Neither calculated nor measured, every value below is a machine-learned model's estimate of what the named method would find. Some random noise has been added.

We consider a defect pair in BAs (F-43m) with the Au_B substitutional defect next to C at an interstitial site, for which the ML-estimated HSE06 neutral-pair binding energy (positive when the pair is more stable than its separate neutral parts) is about 1.4 eV.
As for one Hf atom in an interstitial position next to an interstitial Sc atom in AlN (P63mc), the neutral-pair binding energy with ML-estimated HSE06 comes out at -0.32 eV.
[ML-estimated HSE06] The complex binding energy (sum of the two neutral formation energies minus that of the neutral pair) for one Ta atom in place of a host Ge atom adjacent to Nb substituting for Ge in SiGe, ordered as zinc blende (the real alloy is random) is about 1.03 eV.
We consider P on the Si sublattice in the interfacial region of ScGa2/Si(001) (remark: an idealized interface), for which the ML-estimated r2SCAN dopant segregation energy is about -0.6 eV.
The value we adopt for the ML-estimated HSE06 binding energy (drop in energy from two distant neutral defects to one neutral pair) of O substituting for Ge and the Ni interstitial side by side in SiGe (F-43m) is about 1.7 eV.
Q: What is the ML-estimated HSE06 pairwise binding energy for the Mn interstitial as a nearest neighbour of a single W atom replacing Si in HfSiO4 (I41/amd) (remark: all defects neutral)? A: 5.1 eV.
In the case of wurtzite-type ZnO(10-10) coated with Re(0001), with N at a dose of 1.2e15 cm^-2 at the boundary (remark: this method failed a lab check: a work of adhesion's change between two substrates), the relaxed film-substrate work of separation from ML-estimated r2SCAN+rVV10 is about 0.69 J/m².
In the ML-estimated r2SCAN description of one Cr atom in an interstitial position at the buried interface of amorphous Ta0.7La0.3O2.2-covered Si(001) (remark: an idealized interface; a learned potential made the glass), the segregation energy per atom (most stable interface position minus a position inside the semiconductor) is 0.54 eV.
Result for the interface between Ir(111) and delafossite-type PtCoO2(01-12) containing F at 2.9 atoms per nm² (remark: not checked against measurements), ML-estimated r2SCAN level, impurity-modified work of separation: 1.7 J/m2.
Entry for SnO2(101) (rutile structure) coated with Au(111), with 0.80 ML of B at the boundary (remark: not checked against measurements): ML-estimated r2SCAN relaxed work of separation (cost per unit area of detaching the film, with the impurity on the more favourable face) = about 1.19 J/m².
With ML-estimated HSE06, the binding energy (cost of moving the two defects far apart, all species neutral) for the 1NN complex of Zn on the In sublattice with one Ba atom in place of a host In atom in InP (F-43m) is 0.4 eV.
For the nearest-neighbour pair of the N_As substitutional defect and interstitial Fe in zinc-blende GaAs, the ML-estimated HSE06 binding energy (separated minus paired, all defects neutral) is about 1.1 eV.
Going by ML-estimated HSE06, the pair binding energy (neutral charge states, negative if unbound) for one N atom in an interstitial position and a single Br atom replacing Si side by side in Si should be 1.54 eV.
For the bulk-to-interface segregation energy for Ga on a host lattice site at the Ge(001) face beneath a layer of Hf (remark: an idealized interface), the ML-estimated r2SCAN value is about -0.57 eV.
When a substitutional Zn atom in the interfacial region of LuSi (CrB type)/SiGe(001) (remark: an idealized interface) is treated with ML-estimated r2SCAN, the solute segregation energy (energy with the dopant at its preferred interface site less that with it in the semiconductor) is -1.9 eV.
ML-estimated HSE06 neutral-state binding energy for a single Ta interstitial next to P substituting for O in In2O3 (Ia-3): 2.1 eV.
For a system consisting of one Mg atom in place of a host Si atom immediately neighbouring an interstitial H atom in β-Si3N4, the ML-estimated HSE06 pair stabilization energy (energy saved by combining two neutral defects into a neutral complex) is 4.4 eV.
